Machine-learning estimates for possibly hypothetical materials (not first-principles results).

In0.625Al0.25Ga0.125As/ZnS0.5Se0.5 on In0.9375Ga0.0625P(110) was studied in ML-HSE06 + spin-orbit coupling (remark: this method failed a lab check), where its valence band lineup (In0.625Al0.25Ga0.125As measured from ZnS0.5Se0.5) equals 0.87 eV.
C14H26SO6 (P-1, No. 2) was studied in ML-r2SCAN+rVV10, where its G-modulus equals 5.6 GPa.
Within ML-r2SCAN+U, LiMnRhO4 (P4122) is found to have a G-modulus of 62 GPa.
A neutral sulfur vacancy (V(S)) in S2C (Fm-3m, No. 225) (S-rich growth conditions) was studied in ML-r2SCAN, where its ΔEf equals 0.57 eV.
Within ML-r2SCAN, glassy SiAlScOxNy (Si:Al:Sc = 62:20:18, O:N = 70:30) (remark: a learned potential made the glass) is found to have an energy of formation (E_form) of -2.46 eV per atom.
C7H6N4S (P-1, No. 2) was studied in ML-r2SCAN, where its orientation-averaged linear expansion coefficient α(300 K) equals 23.0 ppm/°C.
W9C4 (R32, No. 155) was studied in ML-r2SCAN, where its B0 equals 350 GPa.
Within ML-HSE06, C32H24N2O8Rh2 (C2/m, No. 12) is found to have a predicted electronic band gap of 2.79 eV.